Surrogate-model predictions

Calculations on Co(111) (Fm-3m) deposited on PtIn₂(110) (Fm-3m) with surrogate r2SCAN+rVV10 yield a work of separation of 2.7 J/m².
With surrogate r2SCAN+rVV10, we obtain for Lu₂Ti₂O₇(110) (Fd-3m) deposited on Cu₂SiS₃(010) (Cc) a work of separation of 1.1 J/m².
With surrogate r2SCAN+rVV10, we obtain for P2/c YTaO4(001) on I41/a CaMoO4(001) a work of separation of 1.66 J/m².
With surrogate r2SCAN+rVV10, we obtain for Fm-3m CoSi2(111) on Pnma TiSi(001) a work of separation of 3.54 J/m².
With surrogate r2SCAN+rVV10, we obtain for YSi(111) (Cmcm) deposited on CoGa(111) (Pm-3m) a work of separation of 3.47 J/m².
With surrogate r2SCAN+rVV10, we obtain for HfB₂(0001) (P6/mmm) deposited on Tm(0001) (P6₃/mmc) a work of separation of 5.1 J/m².
Calculations on NdCd(110) (Pm-3m) deposited on ScGe₂(021) (Cmcm) with surrogate r2SCAN+rVV10 yield a work of separation of 2.19 J/m².
Calculations on AuSn(10-11) (P6₃/mmc) deposited on BaSnF₆(11-20) (R-3) with surrogate r2SCAN+rVV10 (remark: this method failed a lab check: work of separation) yield a work of separation of 0.37 J/m².
With surrogate r2SCAN+rVV10, we obtain for Fm-3m La(111) on P42/mnm TiO2(110) (remark: this method failed a lab check: work of separation) a work of separation of 2.67 J/m².
Calculations on CaSnF₆(11-20) (R-3) deposited on Tm₂O₂S(01-11) (P-3m1) with surrogate r2SCAN+rVV10 yield a work of separation of 0.74 J/m².
With surrogate r2SCAN+rVV10, we obtain for TmAu(100) (Pm-3m) deposited on Ti(0001) (P6₃/mmc) a work of separation of 3.5 J/m².
Calculations on AgGaS₂(101) (I-42d) deposited on MgBr₂(0001) (P-3m1) with surrogate r2SCAN+rVV10 yield a work of separation of 0.19 J/m².